crystal; symmetry; functional; remark; result
La2O3-doped SiO2 glass (8.1 mol% La2O3); -; an ML model of a learned potential; -; dens. 2.80 g/cm³
In0.375Ga0.625As/AlSb on In0.5Al0.5P(001); -; ML-HSE06 + SOC; this method failed a lab check; conduction band offset (AlSb relative to In0.375Ga0.625As) 0.39 eV
Hf3B4; Immm, orthorhombic; ML-r²SCAN; -; ρ(300 K) 13.8 μΩ-cm
LaYAl4Pt6; Imm2; ML-r²SCAN; -; heat of formation -1.18 eV/atom